Rough figures, taken from calculations and perturbed at random.

For F on O's site next to Si on Hf's site in HfZrO4 (Pc, an ordered alloy), the binding energy (positive if they attract) (between neutral defects) expected from approximate HSE is about 0.3 eV.
Checked the approximate r²SCAN (VASP, relaxed) shift of the electron barrier for sample 14 of the contact of amorphous Ti$_{0.50}$Si$_{0.50}$ on silicon with Si replaced by In at plane 3, site 4 (4 Si neighbours) and got 0.1 eV.
The predicted partition energy (inside AlAs less inside GaAs) for boron substituted for aluminum or gallium at the interface between AlAs and the GaAs(001) substrate (1.56×10¹⁴ per cm²), using approximate HSE, is about 0.13 eV.
With approximate r²SCAN, the migration barrier (within the (0 0 1) plane) for interstitial Ca (Ca$_\text{i}$) diffusion in SiC (P6$_{3}$mc, hexagonal, 4H, doubly positive) is 3.3 eV.
We consider a Si$_\text{Y}$-O$_\text{i}$ pair in C-type Y$_{2}$O$_{3}$ (remark: the host may rearrange around Si_Y–O_i(+3)), for which the approximate HSE transition level above valence band (+3/+1) is 0.58 eV.
